At the ML-r2SCAN+rVV10 level, a film of Au (110) on Ge3N4 (10-10) (remark: this method failed a lab check) shows a work of separation of 1.78 J/m².
At the ML-r2SCAN+rVV10 level, a film of Li (110) on YRh2 (110) (remark: this method failed a lab check) shows a work of separation of 2.39 J/m².
At the ML-r2SCAN+rVV10 level, a film of Nb5B6 (010) on HgCdTe2 (100) [zincblende (110)] (remark: this method failed a lab check) shows a work of separation of 2.38 J/m².
At the ML-r2SCAN+rVV10 level, a film of Cu3Au (100) on BeO (10-10) (remark: this method failed a lab check) shows a work of separation of 0.96 J/m².
At the ML-r2SCAN+rVV10 level, a film of TiO (20-1) on SrSn2As2 (0001) (remark: this method failed a lab check) shows a work of separation of 0.99 J/m².
At the ML-r2SCAN+rVV10 level, a film of CoSi2 (111) on Yb (100) (remark: this method failed a lab check) shows a work of separation of 2.76 J/m².
According to ML-r2SCAN+rVV10, Im-3m Cr(100) on I41/amd YSi2(001) (remark: this method failed a lab check) has a work of separation of 3.17 J/m².
According to ML-r2SCAN+rVV10, a film of YB2 (11-20) on BaTe2 (101) (remark: this method failed a lab check) has a work of separation of 1.75 J/m².
According to ML-r2SCAN+rVV10, P-3m1 SrZn2As2(0001) on C2/m NiPS3(001) (remark: this method failed a lab check) has a work of separation of 0.36 J/m².
At the ML-r2SCAN+rVV10 level, a film of NdSb (100) on CuS2 (100) (remark: this method failed a lab check) shows a work of separation of 0.98 J/m².
At the ML-r2SCAN+rVV10 level, R-3m NiBr2(0001) on R-3m RbLuS2(10-14) (remark: this method failed a lab check) shows a work of separation of 0.27 J/m².
At the ML-r2SCAN+rVV10 level, a film of Zr2Se (010) on Ca3BiN (110) (remark: this method failed a lab check) shows a work of separation of 1.34 J/m².
According to ML-r2SCAN+rVV10, P6/mmm AlB2(10-12) on Fd-3m Si(111) (remark: this method failed a lab check) has a work of separation of 2.58 J/m².
At the ML-r2SCAN+rVV10 level, a film of MgAl2C2 (0001) on MgTe (11-20) (remark: this method failed a lab check) shows a work of separation of 0.53 J/m².
At the ML-r2SCAN+rVV10 level, a film of LaTe (100) on TaTe4 (110) (remark: this method failed a lab check) shows a work of separation of 1.04 J/m².
According to ML-r2SCAN+rVV10, a film of Zr3Si (110) on HfTe5 (021) (remark: this method failed a lab check) has a work of separation of 2.67 J/m².
According to ML-r2SCAN+rVV10, a film of ZnO2H2 (001) on AgYTe2 (100) (remark: this method failed a lab check) has a work of separation of 1.07 J/m².
At the ML-r2SCAN+rVV10 level, a film of CaCO3 (10-11) on CuInSe2 (110) (remark: this method failed a lab check) shows a work of separation of 0.58 J/m².
At the ML-r2SCAN+rVV10 level, R-3m SnSb2Te4(0001) on F-43m SiC(110) (remark: this method failed a lab check) shows a work of separation of 0.80 J/m².
At the ML-r2SCAN+rVV10 level, a film of RbO (011) on MgI2 (0001) (remark: this method failed a lab check) shows a work of separation of 0.13 J/m².
According to ML-r2SCAN+rVV10, a film of Pb2ZrTiO6 (100) [perovskite (110)] on cubic HfO2 (111) (remark: this method failed a lab check) has a work of separation of 2.08 J/m².
According to ML-r2SCAN+rVV10, a film of PdTe (10-11) on Cu (100), coincidence cell 3 (remark: this method failed a lab check) has a work of separation of 2.07 J/m².
At the ML-r2SCAN+rVV10 level, a film of Na (100) on Li3As (0001) (remark: this method failed a lab check) shows a work of separation of 0.42 J/m².
At the ML-r2SCAN+rVV10 level, a film of V (100) on ZrN (100) (remark: this method failed a lab check) shows a work of separation of 4.09 J/m².